# A fitted model's guesses for materials that may not exist (not calculations)

Calculations on WZn2CaO6 [R3, rhombohedral] with ML-HSE06 yield an optical anisotropy Δn of 0.059. With ML-r2SCAN, we obtain for CdAg2SiTe2S2 [Fmm2, orthorhombic] a Debye characteristic temperature from the first moment of the phonon spectrum of 304 K. With ML-r2SCAN, we obtain for Si4V7OsO28 [R3, rhombohedral] a maximum magnetic moment on an individual atom of 1.15 μ_B. With ML-DD-r2SCANH, we obtain for TiUSr2GeO9 [Pbam, orthorhombic] an excess of the smallest direct bandgap over the fundamental bandgap at the DD-r2SCANH level of 0.012 eV. With ML-r2SCAN, we obtain for AuRh3Pt3ZnSc [Fm-3m, cubic] an Im ε_inter at ħω = 1.5 eV of 28.0. Calculations on K3LiSe2O8 [P-3m1, trigonal] with ML-r2SCAN yield an AU of 0.52. With ML-r2SCAN+rVV10, we obtain for Ti3RbTe5 [P6/mmm, hexagonal] a worst-axis ρ0λ of 296 ×10⁻¹⁶ Ω m². Calculations on C23H40N2S5 [P1, triclinic] with ML-r2SCAN+rVV10 shifted to the HSE06 gap yield an optical birefringence at 589 nm of 0.174. Calculations on Mg2ZnO3 [Cmc21] with ML-r2SCAN shifted to the HSE06 gap yield an ideal solar conversion efficiency of a 0.5 micron thick PV cell without phonon-assisted absorption of 0.0 %. With ML-r2SCAN, we obtain for ZrScGe6 [P4/mmm, tetragonal] an Im ε_inter at ħω = 5 eV of 9.5. With ML-r2SCAN, we obtain for Mo12Rh16Si3 [Fm-3m] a maximum magnetic moment on an individual atom of 0.336 μ_B. Calculations on V2Hf2HO8F [P1, triclinic] (at T = 300 K) with ML-r2SCAN yield a lattice component of thermal conductivity (κl) of 4.1 W/(m K).